Surrogate-model predictions

{"compound": "zinc-blende GaP", "system": "Te(P) diffusing via V(P) in charge state +2", "method": "ML-HSE06", "activation energy for migration [eV]": 3.03}
{"compound": "Al2O3", "system": "interstitially diffusing C in the +2 charge state, θ-phase", "method": "surrogate HSE06", "energy barrier for diffusion (excluding formation) [eV]": 1.26}
{"compound": "wurtzite BeO", "system": "Br in interstitial configuration with charge -1", "method": "surrogate r2SCAN", "migration barrier [eV]": 1.7}
{"compound": "diamond", "system": "Al_i in the 0 charge state", "method": "ML-estimated HSE06", "migration barrier [eV]": 1.59}
{"compound": "YF3", "space_group": "Pnma", "system": "As_F–V_F pair [-1], orthorhombic", "method": "surrogate r2SCAN", "long-range migration barrier [eV]": 1.54}
{"compound": "SiC", "system": "Cl on Si moving with a neighbouring V_Si in charge state +1, 3C", "method": "surrogate HSE06", "diffusion barrier [eV]": 5.66}
{"compound": "ZnSe", "system": "+2 state of mobile interstitial Hf, zinc-blende", "method": "ML-r2SCAN", "diffusion barrier [eV]": 1.38}
{"compound": "Si2N2O", "space_group": "Cmc21", "system": "W migration by the interstitial mechanism, orthorhombic, charge +1", "method": "estimated r2SCAN", "migration barrier [eV]": 0.84}
{"compound": "ZrO2", "space_group": "P42/nmc", "system": "Be_Zr bound to a nearest-neighbour Zr vacancy with charge -6, tetragonal", "method": "ML-predicted r2SCAN", "migration energy [eV]": 2.2}